Estimated by a model fitted to DFT

zinc-blende ZnS, diffusion of interstitial Te, +2 charge state by ML-estimated DFT (r2SCAN) → migration barrier 1 eV
cubic Y2O3 (Ia-3), W on Y's site next to Zn on Y's site by ML-estimated hybrid DFT (HSE06) → binding energy of the complex ((W_{Y}-Zn_{Y})• formed from W_{Y}•• + Zn_{Y}′, energy released on pairing) 1.02 eV
wurtzite ZnO (P63mc), As on Zn's site next to Ga on Zn's site by ML-hybrid DFT (HSE06) (remark: shallow levels aren't counted) → (2+/3+) charge transition level above the VBM 0.96 eV
InP (F-43m), K migration by the interstitial mechanism, zinc-blende, charge +1 by estimated hybrid DFT (HSE06) → migration barrier 1.12 eV
ordered Hf₀.₅Zr₀.₅O₂ (No. 7), substitutional Fe impurity at the Hf site complexed with a substitutional Cd impurity at the Hf site, ordered mixed crystal by ML-hybrid DFT (HSE06) (remark: shallow levels aren't counted) → (5-/4-) charge transition level above the VBM 5.54 eV
monoclinic ZrO2 (P21/c), I on O's site next to Nb on Zr's site by ML-estimated hybrid DFT (HSE06) (remark: shallow levels aren't counted) → (2+/4+) charge transition level above the VBM 0.58 eV
α-quartz SiO2 (P3221), B on Si's site next to Y on Si's site by surrogate hybrid DFT (HSE06) → binding energy of the complex ((B_{Si}-Y_{Si})× formed from B_{Si}× + Y_{Si}×, energy released on pairing) 1.8 eV
θ-Al2O3 (C2/m), B on Al's site next to interstitial Ni by surrogate hybrid DFT (HSE06) → binding energy of the complex ((B_{Al}-Niᵢ)•• formed from B_{Al}× + Niᵢ••, energy released on pairing) 0.89 eV
2H-molybdenum disulphide, substitutional O impurity at the S site complexed with a substitutional Ca impurity at the Mo site by ML-predicted hybrid DFT (HSE06) (remark: shallow levels aren't counted) → (-/0) charge transition level below the CBM 1.12 eV
beta-silicon carbide, C vacancy complexed with a substitutional Bi impurity at the Si site by ML-hybrid DFT (HSE06) → binding energy of the complex ((Bi_{Si}-V_{C})•• formed from Bi_{Si}• + V_{C}•, energy released on pairing) 1.22 eV
diamond (carbon), Ge at a substitutional site complexed with Au at a substitutional site by ML-hybrid DFT (HSE06) (remark: shallow levels aren't counted) → (0/+) charge transition level above the VBM 1.08 eV
zinc-blende Si₀.₅Ge₀.₅, Na in an interstitial position complexed with a substitutional P impurity at the Ge site, ordered mixed crystal by estimated hybrid DFT (HSE06) (remark: shallow levels aren't counted) → (0/2+) charge transition level above the VBM 0.77 eV